Sr3Zn2Ga2 (001) surface in No. 71; ML-RPBE; nitrogen adsorption energy calculated with the RPBE functional: -0.3 eV
YbSc15Mn3Co4P30 in Pmmm; ML-r²SCAN; shear modulus G: 75 GPa
Ca5CdTe6 in No. 12, Li on the Cd site; ML-HSE (remark: further charges may be stable); transition level ε(−1/0) measured from the VBM: 0.0 eV
junction between cadmium telluride and Ga0.25Al0.75Sb on InAs(001); ML-HSE06 with spin–orbit coupling (remark: this method failed a lab check); CBM of Al0.75Ga0.25Sb relative to CdTe: 0.5 eV
Zn(0001) on TaB(101) (CrB structure); ML-r2SCAN+rVV10 (remark: this method failed a lab check); separation work: 2.7 J m-2
TaV2 contact to germanium(111); ML-r2SCAN with HSE06 band edges (remark: this method failed a lab check); E_c − E_F at the interface: 0.6 eV
Hf6Ti8N16O3 in No. 166; ML-HSE; estimated E_gap: 0.0 eV
Sr3Zn2In9 in No. 71; ML-r²SCAN; electron-phonon resistivity at 300 K: 30 μΩ-cm